TaPt₂B (P6₃/mmc) by ML-DFT-r2SCAN => reflectance (λ = 550 nm) 48 %